README: all listed values are machine-learned estimates of what the stated method would give and should not be cited as calculations or measurements. Some random noise has been added.

The surrogate HSE06 result for the interstitial-to-cluster binding energy of the defect in Ge made by adding an interstitial Li atom to the dopant-decorated vacancy MgV (remark: all defects neutral) is 1.6 eV.
Method: surrogate r2SCAN+rVV10; property: film-substrate work of separation (including relaxation, with the impurity remaining on the surface where it is more stable); structure: Pt(111) on ZrO2(001) (baddeleyite structure) with Al at a coverage of 1/2 ML trapped beneath the film (remark: this method failed a lab check: a work of adhesion's change between two substrates); value: 2.0 J/m2.
For a system consisting of a defect pair in LaAlO3 with interstitial Ag next to substitutional As on the La site, the surrogate HSE06 pairing energy (isolated neutral defects minus neutral pair, positive if bound) is 3.8 eV.
Surrogate r2SCAN predicts the segregation energy (dopant energy at the best interface site minus that inside the semiconductor) for an interface between Bi (arsenic type) and Ge(001) containing P on a host lattice site (remark: an idealized interface) to be -0.71 eV.
Q: What is the surrogate r2SCAN+rVV10 interfacial work of separation for the Co(0001)/tetragonal zirconia-type ZrO2(101) junction incorporating 1.3e15 atoms/cm² of P (remark: this method failed a lab check: a work of adhesion's change between two substrates)? A: 0.34 J/m².
